Output of a DFT surrogate for known or invented materials.

Calculations on C6H22B10Ge2 (P2/c) with ML-r²SCAN+rVV10 yield a predicted band gap of 4.4 eV.
With ML-r²SCAN+rVV10, we obtain for BeB2O4 (Pna21) a predicted band gap of 7.7 eV.
With ML-r²SCAN, we obtain for Al5B8 (I4/mmm) a predicted band gap of 0.0 eV.
With ML-r²SCAN, we obtain for monoclinic AuGeSb (P2$_{1}$/c, no. 14) a predicted band gap of 0.0 eV.
With ML-r²SCAN, we obtain for cubic Ti$_{8}$C$_{7}$N (P4$_{3}$32, no. 212) a predicted band gap of 0.0 eV.
With ML-r²SCAN+rVV10, we obtain for orthorhombic Y$_{16}$Sc$_{8}$SiAs$_{2}$Se$_{12}$S$_{9}$ (Ama2, no. 40) a predicted band gap of 0.0 eV.
Calculations on Co2B6O9ClF2(NO3) (P3) with ML-r²SCAN+U+rVV10 yield a predicted band gap of 2.6 eV.
With ML-r²SCAN+rVV10, we obtain for cubic ordered Al$_{0.125}$In$_{0.875}$P (F-43m, no. 216) a predicted band gap of 1.4 eV.